Read every value below as a machine-learned estimate of what the stated method would give, not as a calculation or measurement. Some random noise has been added.

Density functional theory with surrogate r2SCAN puts the segregation energy (dopant energy at the best interface site minus that inside the semiconductor) for interstitial Ti located at the Ge(001)/CoSi2 boundary (remark: an idealized interface) at -3.3 eV.
Surrogate r2SCAN predicts the best-site segregation energy (interface minus semiconductor interior) for an extra Pt atom between lattice sites at an interface site in the RhSi/Si(001) stack (remark: an idealized interface) to be -2.4 eV.
Within surrogate HSE06, the pair dissociation energy (energy needed to split the neutral pair into isolated neutral defects) for a defect pair in 3C-SiC with a single Al interstitial next to a single Bi atom replacing C comes to -0.28 eV.
For a pair of adjacent defects in Si (Fd-3m) comprising interstitial Ni and an extra S atom between lattice sites, surrogate HSE06 gives the pair stabilization energy (energy saved by combining two neutral defects into a neutral complex) as 1.38 eV.
